Estimates, from a fitted model

Columns: ML-estimated enthalpy of formation [eV/atom]; ML-estimated volume per atom [Å³]
Na₄UFe₆O₁₅: -2.03, 12.14
SrPu₃CrO₁₀: -3.15, 14.00
protactinium tetraiodide: -1.15, 40.0
ThIrO₄: -2.50, 12.68
Np₂S₅: -1.55, 20.9
MgU: 0.07, 24.5
protactinium pentafluoride: -3.88, 15.37
UNi₅: -0.25, 13.20